Surrogate-model predictions

| compound | symmetry | case | theory | remark | result |
|---|---|---|---|---|---|
| monoclinic HfO₂ | P2₁/c | Ca(Hf)-P(Hf) | ML-hybrid DFT (HSE06) | shallow levels aren't counted | E_c − ε(−/3−) 1.18 eV |
| wurtzite GaN | - | S(N)-Naᵢ | ML-predicted hybrid DFT (HSE06) | - | E_bind for neutral pair from neutral constituents (positive if bound) -0.42 eV |
| 3C-SiC | F-43m | Pd on Si's site next to interstitial Cr | ML-hybrid DFT (HSE06) | shallow levels aren't counted | ε(2+/+) − E_v 0.39 eV |
| alpha-quartz SiO₂ | P3₂21 | C(Si)-Fe(Si) | ML-estimated hybrid DFT (HSE06) | shallow levels aren't counted | ε(−/2−) − E_v 7.64 eV |